Surrogate-model predictions

We ran ML-predicted HSE06 on a complex of Nb on the Ga sublattice and the I_P substitutional defect at nearest-neighbour separation in zinc-blende GaP in F-43m (remark: shallow levels aren't counted) and found that its position of the 0/-1 level above the VBM is 2.23 eV.
When substitutional S on the C site as a nearest neighbour of Cu at an interstitial site in diamond is calculated with ML-estimated HSE06 (remark: shallow levels aren't counted), the location of ε(+2/+1) above the valence band edge is 0.74 eV.
When an extra Cr atom between lattice sites and B at a site normally held by N side by side in bulk hexagonal BN is calculated with surrogate HSE06 (remark: shallow levels aren't counted), the position of the +1/0 level above the VBM is 2.59 eV.
We ran surrogate HSE06 on the Al_La-S_O complex in hexagonal La2O3 in P-3m1 (remark: shallow levels aren't counted) and found that its ε(+2/0) above the valence band maximum is 2.12 eV.
We ran surrogate HSE06 on La on Si's site next to interstitial Si in β-Si3N4 (remark: shallow levels aren't counted) and found that its 0/-1 level relative to the VBM is 3.93 eV.
When the first-neighbour pair formed by a single La atom replacing Al and the Na-on-Al substitution in alpha-Al2O3 in R-3c is calculated with ML-predicted HSE06 (remark: shallow levels aren't counted), the E(-1/-2) − E_VBM is 1.98 eV.
When a Sn_Ga substitution paired with a chlorine atom at an interstitial site in β-Ga2O3 is calculated with ML-estimated HSE06 (remark: shallow levels aren't counted), the transition level above valence band (+1/0) is 3 eV.
We ran estimated HSE06 on the B_Hf-Sn_Hf pair in polar orthorhombic HfO2 (remark: shallow levels aren't counted) and found that its -1/-3 level, VBM-referenced is 4.54 eV.